Estimates, from a fitted model

For each compound: ML-estimated melting point T_m [kelvin]; ML-estimated highest phonon frequency [cm-1]; ML-estimated bulk modulus B [gigapascals]
Cl₉Cs₃Tb₂ = 1106 279 18
Au₄O₂₁P₆ = 806 1157 26
PrBO3 = 1829 1273 120